Estimates for ideal, clean interfaces

estimated r2SCAN+rVV10 run on trigonal CaZn2P2(0001) deposited on tetragonal SrMoO4(112) finished: work of separation = 0.61 J m⁻²
estimated r2SCAN+rVV10 run on trigonal V6C5(0001) deposited on rhombohedral BaSnF6(11-20) (remark: this method failed a lab check: work of separation) finished: work of separation = 1.2 J m⁻²
estimated r2SCAN+rVV10 run on monoclinic PbTi3O7(001) deposited on trigonal BaZnO2(10-10) finished: work of separation = 1.79 J m⁻²
estimated r2SCAN+rVV10 run on Rh(001) on a Co-ended CoSi(111) (FeSi structure) substrate (remark: this method has passed no lab check, and failed one on pairs that react) finished: work of separation = 4.6 J m⁻²
estimated r2SCAN+rVV10 run on Mo(110) on a WSi2(110) (molybdenum disilicide structure) substrate (remark: this method has passed no lab check, and failed one on pairs that react) finished: work of separation = 4.9 J m⁻²
estimated r2SCAN+rVV10 run on TiAl(101) on a HfC(110) (rock salt structure) substrate (remark: this method has passed no lab check, and failed one on pairs that react) finished: work of separation = 4.99 J m⁻²
estimated r2SCAN+rVV10 run on cubic Cu3Au(110) deposited on rhombohedral BaTiF6(10-10) (remark: this method failed a lab check: work of separation) finished: work of separation = 0.39 J m⁻²
estimated r2SCAN+rVV10 run on rhombohedral PdCoO2(0001) deposited on orthorhombic Bi2O2S(110) (remark: this method failed a lab check: work of separation) finished: work of separation = 2.21 J m⁻²
estimated r2SCAN+rVV10 run on Pa-3 CuS2(100) on Pbcn FeAl3Si2(001) finished: work of separation = 3.3 J m⁻²
estimated r2SCAN+rVV10 run on cubic Co(110) deposited on rhombohedral Ni3C(10-14) finished: work of separation = 4.04 J m⁻²
estimated r2SCAN+rVV10 run on Im-3m Fe(110) on Pm-3n Nb3Pt(100) finished: work of separation = 4.49 J m⁻²
estimated r2SCAN+rVV10 run on trigonal CaSb2O6(10-11) deposited on tetragonal KAgO(110) finished: work of separation = 1.2 J m⁻²
estimated r2SCAN+rVV10 run on Al3Sc(111) on a N-ended TaN(10−12) (tungsten carbide structure) substrate (remark: this method has passed no lab check, and failed one on pairs that react) finished: work of separation = 2.91 J m⁻²
estimated r2SCAN+rVV10 run on cubic MnO(100) deposited on tetragonal Cs2HgO2(001) finished: work of separation = 0.54 J m⁻²
estimated r2SCAN+rVV10 run on tetragonal Pt3Ge(101) deposited on trigonal Tm2O2S(0001) (remark: this method failed a lab check: work of separation) finished: work of separation = 1.35 J m⁻²
estimated r2SCAN+rVV10 run on rhombohedral RbNdSe2(10-14) deposited on rhombohedral RbSmSe2(10-14) finished: work of separation = 0.87 J m⁻²
estimated r2SCAN+rVV10 run on Pnnm InS(101) on Pnma BaCu2S2(100) finished: work of separation = 0.97 J m⁻²
estimated r2SCAN+rVV10 run on trigonal Ti3O(10-11) deposited on cubic TmAu(110) finished: work of separation = 2.84 J m⁻²
estimated r2SCAN+rVV10 run on hexagonal CoSn(0001) deposited on cubic Mo(111) finished: work of separation = 4.44 J m⁻²
estimated r2SCAN+rVV10 run on cubic YbHg(111) deposited on W(111) [Im-3m] finished: work of separation = 2.55 J m⁻²
estimated r2SCAN+rVV10 run on cubic Y2C3(110) deposited on cubic Pd3Sn(110) finished: work of separation = 3.19 J m⁻²
estimated r2SCAN+rVV10 run on cubic LaPb3(100) deposited on hexagonal Mg(0001) finished: work of separation = 1.2 J m⁻²
estimated r2SCAN+rVV10 run on tetragonal NbP(103) deposited on orthorhombic Ta5B6(010) finished: work of separation = 3.86 J m⁻²
estimated r2SCAN+rVV10 run on trigonal TiSe2(0001) deposited on cubic Nb3Te(111) finished: work of separation = 2.19 J m⁻²
estimated r2SCAN+rVV10 run on cubic Ag(111) deposited on cubic ZnTe(100) (remark: this method failed a lab check: work of separation) finished: work of separation = 0.87 J m⁻²
estimated r2SCAN+rVV10 run on orthorhombic V3B4(001) deposited on cubic BaF2(110) (remark: this method failed a lab check: work of separation) finished: work of separation = 0.88 J m⁻²
estimated r2SCAN+rVV10 run on C2/m Ni3Sn4(100) on P-43m Cu3TaSe4(100) (remark: this method failed a lab check: work of separation) finished: work of separation = 1.5 J m⁻²
estimated r2SCAN+rVV10 run on rhombohedral Y2C(0001) deposited on tetragonal RuO2(100) finished: work of separation = 5.08 J m⁻²
estimated r2SCAN+rVV10 run on orthorhombic Ta5B6(010) deposited on cubic InSb(100) (remark: this method failed a lab check: work of separation) finished: work of separation = 2.29 J m⁻²
estimated r2SCAN+rVV10 run on hexagonal LaGa2(10-12) deposited on monoclinic Ni3Sn4(001) finished: work of separation = 1.91 J m⁻²
estimated r2SCAN+rVV10 run on cubic YZn(100) deposited on cubic V(110) finished: work of separation = 3.38 J m⁻²
estimated r2SCAN+rVV10 run on Ca(001) on a LiGaO2(100) (β-NaFeO2 structure) substrate (remark: this method failed a lab check: a work of adhesion's change between two substrates) finished: work of separation = 2.37 J m⁻²